ML estimates (not calculations):

| Formula | Symmetry | Case | Functional | Result |
|---|---|---|---|---|
| SrGa$_{3}$ | P6$_{3}$/mmc | Ga vacancy diffusion, path: the easiest | ML-r2SCAN on a learned potential's paths | migration energy 0.41 eV |
| monolayer GaS on a graphite electrode | - | - | ML-r2SCAN+rVV10 | unrelaxed interfacial cleavage energy 0.28 J/m^2 |